- amorphous Ni63W18B19: ML-DFT (r2SCAN) (remark: a learned potential made the glass) ΔEf -0.01 eV per atom
- Tb4AuAl (F-43m): ML-DFT (r2SCAN) compression modulus 62 GPa
- Fe3Ge2Ni3Si2Ti (Amm2): ML-DFT (r2SCAN) estimated band gap 0.00 eV
- Ag4In5V (P4/mmm): ML-DFT (r2SCAN) unscreened plasma frequency 4.78 eV
- CoAl in contact with InGaAs2(001): ML-DFT (r2SCAN) specific interfacial energy 1.38 J m⁻²
- Ba3GeHo2S4 (Cm), (100) face: ML-DFT (r2SCAN) surface energy σ 0.43 J m⁻²
- C2K2O5 (P1): ML-DFT (r2SCAN) effective mass (holes) 14.5 m_0
- Pd(001) on diamond-structured C(001): ML-r2SCAN+rVV10 (remark: this method failed a lab check) ideal work of separation 3.62 J m⁻²
- Ca2Ir9La (R-3m), (10-14) face: ML-RPBE E_ads(H) from RPBE -0.67 eV
- Ce3CoGe2 (Pnma), (100) face: ML-DFT (r2SCAN) work function φ 3.05 eV
- KO8Se2Y (I-4): ML-hybrid DFT (HSE06) estimated band gap 5.58 eV
- ordered BaZr0.5Ti0.5O3 (Fm-3m), N-for-O substitution: ML-r2SCAN with HSE06 band edges (remark: further charges may be stable) trap level Et − Ev (-/0) 1.61 eV
- AgRhSr3 (P21/c): ML-DFT (r2SCAN) ΔHf -0.21 eV per atom
- AcO9P3 (C2221): ML-DFT (r2SCAN) estimated band gap 6.18 eV
- crystalline TcPb–ZrO2 interface, with 7 interfacial O atoms per nm²: ML-DFT (r2SCAN) (remark: a learned potential made the glass) unrelaxed interfacial separation energy per unit area 2.05 J m⁻²
- O6Se2TlY (C2/c): ML-DFT (r2SCAN) average electron effective mass 1.43 m_0